Zr2Rh9B6 [#191] by ML-r2SCAN meta-GGA → density of states at the Fermi energy 0.270 per eV per atom
C41H35IrCuTe2 [#1] by ML-r²SCAN + spin-orbit coupling → hole-band spin splitting 10.83 meV
LaRhCa5 [#123] by ML-r2SCAN meta-GGA → plasmonic quality factor −ε1/ε2 at 633 nm 0.63
AgH3In4Se8 [#1] by ML-r²SCAN+rVV10 → total magnetic moment per atom 0.000 Bohr magnetons per atom